# A fitted model's guesses

## ThGe6 (Pm-3m, No. 221)
ML-DFT (r2SCAN) results
formation energy: -0.04 eV per atom

## YMgNiPt (F-43m)
ML-DFT (r2SCAN) results
formation energy: -0.65 eV per atom